Estimated by a model fitted to DFT

## orthorhombic Si2N2O in Cmc21, vanadium interstitial migration, neutral charge state
surrogate r²SCAN results
migration barrier: 0.69 eV

## rutile SnO2 in P42/mnm, Br interstitial migration, 1+ charge state
ML-HSE results
migration barrier: 0.53 eV